Hint: Ag2ZnC4S4P4 has an ML-estimated photoelectric work function of 4.8 electron-volts.
Ce0.9La0.1B6.2 — ML-estimated work function: 2.68 electron-volts